Estimates, from a fitted model

# ML-estimated highest Raman-active frequency [cm⁻¹]; ML-estimated polycrystalline bulk modulus [GPa]; ML-estimated Debye temperature θ_D [K]
Cs<sub>2</sub>PdF<sub>4</sub> (P4/mmm, #123): 500 20.5 169
KCo<sub>4</sub>P<sub>3</sub>O<sub>12</sub> (Pnnm, #58): 1100 76 474
Li<sub>2</sub>Mn(WO<sub>4</sub>)<sub>2</sub>: 900 112 389
LiPtC<sub>2</sub>: 1900 85 307
AuN2: 1600 44.4 198
SrYbO3: 630 121 384
Sr3HBr5: 470 31.1 196
Li0.98K0.02ZnBO3: 1300 77 482
Y<sub>4</sub>LuGa<sub>3</sub>O<sub>12</sub>: 720 157 489
Nd<sub>0.0655</sub>La<sub>0.3715</sub>Li<sub>0.437</sub>Sr<sub>0.125</sub>TiO<sub>3</sub>: 850 155 563
CoC<sub>3</sub>SO<sub>3</sub>: 1900 15.8 249
As<sub>4</sub>Cl<sub>6</sub>Pb<sub>8</sub>S<sub>11</sub>: 380 29.6 176
NiZrO<sub>3</sub>: 690 185 559
K<sub>4</sub>Mg<sub>3</sub>H<sub>10</sub>: 1200 31.6 508
P-3m1 Si4Te5: 480 23.0 173
Hg0.75Ge0.25: 130 41.5 83.8
TmCr<sub>0.98</sub>Al<sub>0.02</sub>O<sub>3</sub> (Pnma, #62): 710 203 530
C<sub>2</sub>OCl<sub>2</sub>: 1700 7.4 179
Ca<sub>0.96</sub>Cu<sub>0.04</sub>O: 370 116 625
Mn<sub>0.56</sub>Fe<sub>0.44</sub>Al<sub>2</sub>O<sub>4</sub>: 810 199 692
Si<sub>2</sub>PtN<sub>2</sub> (P-3m1, #164): 970 159 477
LaO2: 690 146 412
R-3m Bi3.95Sb0.05Te3: 130 40.5 149
CsNOSe: 1300 14.6 130
Yb<sub>0.94</sub>Sm<sub>0.06</sub>VO<sub>4</sub>: 910 140 423
Yb<sub>0.06</sub>Pr<sub>0.94</sub>: 130 28.8 148
Fe<sub>2</sub>Mn<sub>0.8</sub>Cu<sub>0.2</sub>O<sub>4</sub>: 650 161 497
scandium niobium iridium oxide ScNbIr2O8: 820 237 458
Na2Cu(WO4)2: 950 71 328
CdC<sub>2</sub>O<sub>2</sub>: 1900 61 297
Ag<sub>2</sub>PtO<sub>2</sub>: 530 110 178
EuSe<sub>0.02</sub>S<sub>0.98</sub>: 190 60 271